Estimates for ideal, clean interfaces

formula, functional, remark, result
Im-3m Li(110) on P63mc Ru7B3(0001), ML-estimated r2SCAN+rVV10, -, interface separation energy 3.12 J m-2
Pm-3m LaPd3(100) on Fm-3m VN(100), ML-estimated r2SCAN+rVV10, -, interface separation energy 2.39 J m-2
P63/mcm Zr5Al3C(10-10) on P-4m2 AlGaAs2(100) [zincblende (110)], ML-estimated r2SCAN+rVV10, this method failed a lab check: work of separation, interface separation energy 2.06 J m-2
CsCuO(110) with a NbRu(111) overlayer, ML-estimated r2SCAN+rVV10, this method failed a lab check: work of separation, interface separation energy 0.64 J m-2
MgIn2S4(100) with a SrRuO3(010) overlayer, ML-estimated r2SCAN+rVV10, this method failed a lab check: work of separation, interface separation energy 1.2 J m-2
Pm-3m LuPd(100) on Pm-3m ScPt(111), ML-estimated r2SCAN+rVV10, -, interface separation energy 3.38 J m-2
Sr2NI(11-20) with a Mg(0001) overlayer, ML-estimated r2SCAN+rVV10, this method failed a lab check: work of separation, interface separation energy 0.66 J m-2
Bi2O2Te(112) with a LaPd3(111) overlayer, ML-estimated r2SCAN+rVV10, this method failed a lab check: work of separation, interface separation energy 1.81 J m-2
CsS(010) with a Sr3P2O8(0001) overlayer, ML-estimated r2SCAN+rVV10, -, interface separation energy 0.27 J m-2
CsO(010) with a Sb(0001) overlayer, ML-estimated r2SCAN+rVV10, this method failed a lab check: work of separation, interface separation energy 0.43 J m-2
MgSe2(100) with a TaS3(10-2) overlayer, ML-estimated r2SCAN+rVV10, this method failed a lab check: work of separation, interface separation energy 0.19 J m-2
Rh(111) on Si3N4(10−10) (α-silicon nitride structure), ML-estimated r2SCAN+rVV10, this method failed its lab check, work of interfacial separation per unit area 2.82 J m-2
Fm-3m InTe(111) on P6222 NbSi2(0001), ML-estimated r2SCAN+rVV10, -, interface separation energy 1.56 J m-2
Rh(100) with a LaS(100) overlayer, ML-estimated r2SCAN+rVV10, -, interface separation energy 2.92 J m-2
LuN(100) with a SrAg5(10-10) overlayer, ML-estimated r2SCAN+rVV10, this method failed a lab check: work of separation, interface separation energy 1.08 J m-2
I-42d CaGeN2(001) on Fd-3m Ge(110), ML-estimated r2SCAN+rVV10, -, interface separation energy 1.75 J m-2
Immm V3B4(112) on Pm-3m SrZrO3(100), ML-estimated r2SCAN+rVV10, this method failed a lab check: work of separation, interface separation energy 1.39 J m-2
ThO2(110) with a cubic TaN(100) overlayer, ML-estimated r2SCAN+rVV10, this method failed a lab check: work of separation, interface separation energy 1.4 J m-2
BaF2(111) with a ZrS(001) overlayer, ML-estimated r2SCAN+rVV10, this method failed a lab check: work of separation, interface separation energy 0.78 J m-2
NbRh3(110) with a DyH2(111) overlayer, ML-estimated r2SCAN+rVV10, -, interface separation energy 3.06 J m-2
P4/mbm Ta3B2(110) on Pnma Ca2Ge(100), ML-estimated r2SCAN+rVV10, this method failed a lab check: work of separation, interface separation energy 2.26 J m-2
orthorhombic SrZrO3(010) with a NbRu(110) overlayer, ML-estimated r2SCAN+rVV10, this method failed a lab check: work of separation, interface separation energy 2.29 J m-2
AuSn(0001) with a HoHg(111) overlayer, ML-estimated r2SCAN+rVV10, -, interface separation energy 2.95 J m-2
LaSn3(100) with a LuPd(100) overlayer, ML-estimated r2SCAN+rVV10, -, interface separation energy 3.01 J m-2